Estimated by a model fitted to DFT

crystal  space group  system  theory  migration energy [eV]
ZnTe  F-43m  interstitial Ru atom in charge state +1, zinc-blende  ML-HSE06  0.7
Si  Fd-3m  mobile interstitial Zr, q = 0, diamond-cubic  surrogate r2SCAN  2.21